These notes report only estimates from a machine-learned model of what the named methods would give, not calculations or measurements. Some random noise has been added.

For the Mg(0001)/CrB-type YSi(010) interface after the addition of 13.2 atoms of B per square nanometre (remark: not checked against measurements), we find the surrogate r2SCAN relaxed adhesion energy (work per area to split the interface, minimized over which surface keeps the impurity) to be 1.6 J/m².
Based on surrogate r2SCAN+rVV10, the relaxed adhesion energy (work per area to split the interface, minimized over which surface keeps the impurity) for Cu(111) on baddeleyite-type ZrO2(-111) with B at a dose of 7.9e14 cm^-2 between them (remark: this method failed a lab check: a work of adhesion's change between two substrates) is estimated at 1.38 J/m².
The surrogate r2SCAN+rVV10 functional places the interfacial work of separation for the Rh(111)/LiGaO2(010) (β-NaFeO2 structure) junction incorporating B impurities at 5.0e14 cm⁻² (remark: this method failed a lab check: a work of adhesion's change between two substrates) at about 3.2 J/m².
Estimated work of separation (relaxed separated slabs minus the joined interface, per unit area, with the impurity on its preferred side) for Ta(110) on wurtzite-type GaN(10-10) with 12.2 atoms/nm² of Cl between them (remark: this method failed its lab check) (surrogate r2SCAN+rVV10): 0.60 J/m2.
The relaxed film-substrate work of separation for tugarinovite-type MoO2(-101) coated with Sn(100), with 5.5 atoms of B per square nanometre at the boundary (remark: not checked against measurements), according to surrogate r2SCAN, is 0.4 J/m².
The surrogate r2SCAN+rVV10 value of the relaxed separation work for the Ag(111)/TaN(001) (rock salt structure) interface with 0.38 ML of N (remark: this method has passed no lab check, and failed one on pairs that react) is 1.4 J/m².
For reference, the surrogate r2SCAN impurity-modified work of separation for an overlayer of Pb(111) on rhombohedral trifluoride-type AlF3(01-12) with an amount of B equivalent to 0.89 ML at the buried interface (remark: not checked against measurements) is 0.1 J/m2.
For the Ni(111)-on-rhombohedral trifluoride-type AlF3(11-20) interface carrying 4.3e14 S atoms per square centimetre (remark: not checked against measurements), the relaxed work of separation at the surrogate r2SCAN level of theory is about 0.3 J/m².
This section concerns the Pd(111)/PdCoO2(01-12) (delafossite structure) boundary decorated with 2.9 S atoms per square nanometre (remark: not checked against measurements), whose interfacial work of separation (both surfaces relaxed, impurity retained by the one that binds it more strongly) in surrogate r2SCAN is about 0.97 J/m2.
With surrogate r2SCAN+rVV10, the impurity-modified work of separation for the W(110)/rock salt-type MgO(110) interface with 7.4 H atoms per square nanometre (remark: this method failed a lab check: a work of adhesion's change between two substrates) is 1.37 J/m².
[surrogate r2SCAN] The interfacial work of separation for MgF2(110) (rutile structure) covered first with Ti at a dose of 8.4e14 cm^-2 and then with Al3Sc(111) (remark: not checked against measurements) is 0.8 J/m2.
For an interface holding 13.0 atoms/nm² of Cl between Co(0001) and WSi2(001) (molybdenum disilicide structure) (remark: this method has passed no lab check, and failed one on pairs that react), the surrogate r2SCAN+rVV10 work of separation (relaxed separated slabs minus the joined interface, per unit area, with the impurity on its preferred side) is 2.3 J/m2.
The surrogate r2SCAN+rVV10 functional places the relaxed work of separation for a layer of Co(0001) on a substrate of CeO2(111) (fluorite structure) with 2.6 atoms of O per square nanometre sandwiched between them (remark: this method failed a lab check: a work of adhesion's change between two substrates) at 1.5 J/m2.
The surrogate r2SCAN number for the relaxed separation work (lower of the values for leaving the impurity on the film or on the substrate) of N-ended Ta2N(-12-11) (ε-Fe2N structure) covered first with 8.8 atoms of Si per square nanometre and then with In(101) (remark: not checked against measurements) is about 0.8 J/m2.
As for Ni(111) on cubic perovskite-type KTaO3(110) with B at 2/3 monolayer coverage trapped beneath the film (remark: this method failed a lab check: a work of adhesion's change between two substrates), the relaxed interfacial work of separation with surrogate r2SCAN+rVV10 comes out at 1.72 J/m².
For a film of Ir(111) on rutile-type OsO2(110) with S at a dose of 1.0e15 cm^-2 at the interface (remark: this method has passed no lab check, and failed one on pairs that react), we find the surrogate r2SCAN+rVV10 work of separation (relaxed separated slabs minus the joined interface, per unit area, with the impurity on its preferred side) to be 1.2 J/m2.
System: Au(001) deposited over B at 10.5 atoms per nm² on CuAl2-type W2B(101) (remark: not checked against measurements); functional: surrogate r2SCAN; relaxed adhesion energy (work per area to split the interface, minimized over which surface keeps the impurity): 2.1 J/m².
